ML-r2SCAN+rVV10 gives a neutral missing tellurium atom in rhombohedral bismuth lanthanum telluride BiLaTe₃ [R3m] (tellurium-rich environment) a defect formation enthalpy ΔH_f of 2.1 eV. ML-r2SCAN with HSE06 band edges gives Lu on Ge's site in ZrGeO4 [P2/c] (in the growth that favours it most) (remark: further charges may be stable) a formation energy (E_F = E_g/2) of 1.3 eV. ML-r²SCAN gives a tetragonal intermetallic Hf₂Ag(107) slab [I4/mmm] an E_surf of 1.9 J/m^2. ML-r²SCAN predicts that SiO₂/HfO₂ (amorphous, oxide dipole layer with Zr/Po = 75/25) (remark: a learned potential made the glass; this method failed a lab check; the HfO2 is largely crystalline) has a threshold-voltage change (ΔV_TH) of -0.53 V. ML-r2SCAN with HSE06 band edges predicts that a substitutional phosphorus impurity at the aluminum site in monoclinic Ag₂Al₂OS₃ [C2] (remark: further charges may be stable) has a (+/0) defect level above the top of the valence band of 1.7 eV. ML-r2SCAN+rVV10 with HSE06 band edges predicts that Cmcm NbB(111) on P-3m1 BaMg2P2(10-11) (remark: this method failed a lab check) has an n-type barrier height of 0.2 eV. ML-r2SCAN+rVV10 predicts that W(110) on an In₂O₃(0001) (corundum type) substrate (remark: this method failed a lab check) has a separation work of 2.0 J/m^2. ML-r2SCAN with HSE06 band edges predicts that Nb₃Pt on Si(100) (remark: this method failed a lab check) has an n-type barrier height of 0.4 eV. ML-r²SCAN gives orthorhombic intermetallic Ni₂RuGa [Pmm2] a rigidity modulus of 84 GPa. ML-r²SCAN gives hexagonal yttrium carbide Y₃C₅ [P6̄2m] a bulk modulus B of 125 GPa. ML-r2SCAN+rVV10 with HSE06 band edges gives K(110) on HfO2(001) (tetragonal zirconia structure) an n-type barrier height of 0.8 eV. ML-HSE06 gives tetragonal intermetallic Ti₂WCu [P4/mmm] an estimated E_g of 0.0 eV. ML-r²SCAN predicts that monoclinic intermetallic Cr₂Ru₃Ir₃ [Pm] has an estimated E_g of 0.0 eV. ML-r²SCAN predicts that tetragonal hafnium nickel silver boride HfNi₂AgB [P4/mmm] has an ω_p of 3.1 eV. ML-r2SCAN+rVV10 predicts that the (10-2) surface of Li2ZnGeSe4 [Pc] (from the bulk band edges) has an E_vac − E_VBM of 6.0 eV. ML-r²SCAN gives a hexagonal scandium magnesium aluminum oxide Sc₃MgAlO₇(213̄1) slab [P6₃] an E_surf of 1.5 J/m^2. ML-r²SCAN gives trigonal Si₄C₄HF [P3m1] an estimated E_g of 2.2 eV. ML-r²SCAN predicts that Hf₃Si₅ on Si(111), with Ge segregation has an energy per unit interface area of 1.0 J/m^2. ML-r2SCAN+D3 gives a-Sb–Te–Se (21 at.% Sb, 44 at.% Te and 35 at.% Se) (remark: a learned potential made the glass) an energy of formation (E_form) of 0.0 eV per atom. ML-r2SCAN+rVV10 gives a neutral missing tin atom in monoclinic barium tin phosphide Ba₃SnP₃ [P2₁/c] (tin-rich environment) a defect formation enthalpy ΔH_f of 2.2 eV. ML-r2SCAN+rVV10 with HSE06 band edges gives monolayer InSe in contact with Rh(100) (remark: this method failed a lab check) an n-type barrier height of 0.7 eV. ML-r2SCAN+rVV10 predicts that Rh(001) on a spinel-structured ZnAl₂O₄(001) substrate (remark: this method failed a lab check) has a separation work of 1.3 J/m^2. ML-r²SCAN predicts that a neutral N vacancy in InAl3N4 [Pmn21] (N-rich) has a defect formation enthalpy ΔH_f of 4.4 eV. ML-r2SCAN+rVV10 with HSE06 band edges predicts that Al(001) on a trigonal boria-structured B₂O₃(011̄1) substrate has an n-type barrier height of 3.0 eV. ML-r²SCAN gives Ni3Cu3Al2B [P-62m] a rigidity modulus of 67 GPa. ML-r2SCAN with HSE06 band edges gives a substitutional promethium impurity at the calcium site in orthorhombic dicalcium aluminate [Fmmm] (growth conditions giving the lowest defect formation energy) (remark: further charges may be stable) a formation energy (E_F = E_g/2) of -0.7 eV. ML-r²SCAN predicts that rhombohedral intermetallic Ti₃NbGa₃Rh [R3m] has a bulk modulus B of 148 GPa. ML-HSE06+SOC gives the interface of Ga₀.₂₅Al₀.₇₅P with GaP₀.₆₈₇₅As₀.₃₁₂₅, strained to GaAs (001) (remark: this method failed a lab check) a CBO (GaAs₀.₃₁₂₅P₀.₆₈₇₅ relative to Al₀.₇₅Ga₀.₂₅P) of 0.4 eV. ML-HSE06 predicts that rhombohedral molybdenum difluoride dioxide [R32] has an electronic contribution to the dielectric constant of 2.9. ML-r2SCAN+rVV10 gives Th2ZrSi3Se4S8 [I41/amd] a m_e* of 4 m₀. ML-r²SCAN gives Ba2SrLaRu2Nb2O12 [P42/nnm] a formation energy per atom of -2.8 eV per atom. ML-r2SCAN+rVV10 with HSE06 band edges gives cubic Cs₂SnCl₆(100) with a rhombohedral PdCoO₂(011̄2) overlayer (remark: this method failed a lab check) an n-type barrier height of 1.2 eV.